Within ML-r2SCAN with HSE06 band edges, a La-on-Hg substitution in Ag4HgGe2S7 (No. 9) (Δμ at the growth limit of lowest defect ΔHf) (remark: further charges may be stable) is found to have a midgap formation energy of 0.84 eV.

Within ML-r2SCAN with HSE06 band edges, antisite Cu on the Sn sublattice in BaCu2SnTe4 (barium copper tin telluride) (No. 152) (Δμ at the growth limit of lowest defect ΔHf) (remark: further charges may be stable) is found to have a midgap formation energy of 0.75 eV.